A fitted model's guesses for possibly hypothetical materials

* HfO(NO₃)₂ in Immm, No. 71: ML-r2SCAN+rVV10 shifted to the HSE06 gap birefringence at long wavelengths 0.154
* Sr(O₂)₂ in P2₁/c, No. 14: ML-r2SCAN and HSE06 ionic permittivity 5.0
* Zr₂MnFeAu₂ in R3̄c, No. 167: ML-r2SCAN density 10.9 g/cm³
* Mo₁₆RhNi₃₁ in Fmm2, No. 42: ML-r2SCAN size of the spin polarisation at Fermi level 3.6 %